Estimated by a model fitted to DFT

We ran ML-predicted r²SCAN+rVV10 on the cubic LiCl (100)/cubic Cu$_3$VS$_4$ (100) interface and found that its work of separation is 0.5 J/m².
We ran ML-predicted r²SCAN+rVV10 on the rhombohedral B$_{13}$C$_2$ (01-12)/face-centered cubic Au (110) interface and found that its work of separation is 2.6 J/m².
When the cubic ThN (100)/chalcopyrite MgGeP$_2$ (001) interface is calculated with ML-predicted r²SCAN+rVV10 (remark: this method failed a lab check: work of separation), the work of separation is 1.8 J/m².
When Cmcm FeAl6(100) on P4/mmm Ba2Nb5O9(001) is calculated with ML-predicted r²SCAN+rVV10, the work of separation is 1.5 J/m².